Surrogate-model predictions

formula, space group, case, method, remark, result
wurtzite GaN, -, Ge at a site normally held by Ga in the first coordination shell of the Na-on-Ga substitution, ML-estimated HSE06, shallow levels aren't counted, "+1/0 level, VBM-referenced 0.24 eV"
monoclinic HfO2, -, indium on the hafnium site next to lanthanum on the hafnium site, ML-predicted HSE06, shallow levels aren't counted, location of ε(0/-2) above the valence band edge 1.31 eV
α-Al2O3, R-3c, Cl on O's site next to interstitial Fe, surrogate HSE06, shallow levels aren't counted, +3/+2 charge-state transition energy above the VBM 2.75 eV